Estimates for ideal, clean interfaces

formula	functional	work of separation [J/m²]
Mg(0001)/PtAl(110) stack	ML-estimated r²SCAN+rVV10	2.69
Nb(100)/TiTe2(0001) stack	ML-estimated r²SCAN+rVV10	2.14